Neural-network predictions for materials that may not exist (not simulated directly):

MgSc4S7 [Cm], (152) surface
functional: ML-DFT-r2SCAN
valence band maximum below the vacuum level: 6.06 eV

Na2WO4(010) surface [#63]
functional: ML-r2SCAN+rVV10
valence band maximum below the vacuum level: 7.10 eV

anti-Ruddlesden-Popper Ba4Bi2O(110) surface
functional: ML-DFT-r2SCAN
valence band maximum below the vacuum level: 2.15 eV

Cu2MgGa2S5(011) surface [#47]
functional: ML-DFT-r2SCAN
valence band maximum below the vacuum level: 5.07 eV